Crystal, Functional, Remark, Φ_Bn [eV]
monolayer α-In2Se3 (octahedral In down) on Ru(10-11), ML-r2SCAN+rVV10 with HSE06 band edges, this method failed a lab check, -0.09
monolayer α-In2Se3 (octahedral In down) on NbN(100), ML-r2SCAN+rVV10 with HSE06 band edges, this method failed a lab check, -0.41
Td-WTe₂/ML MoSi₂N₄ junction, ML-r2SCAN+rVV10 with HSE06 band edges, this method failed a lab check, 0.95
RhTe₂/ML SnS₂ junction, ML-r2SCAN+rVV10 with HSE06 band edges, this method failed a lab check, 0.29
monolayer TiS3 on Nb2CS2, ML-r2SCAN+rVV10 with HSE06 band edges, this method failed a lab check, 0.84
VTe₂/ML HfSe₂ junction, ML-r2SCAN+rVV10 with HSE06 band edges, this method failed a lab check, 0.27
NbS₂/ML SnSe junction, ML-r2SCAN+rVV10 with HSE06 band edges, this method failed a lab check, 1.55
Sb(0001)/ML PbI₂ junction, ML-r2SCAN+rVV10 with HSE06 band edges, this method failed a lab check, 0.06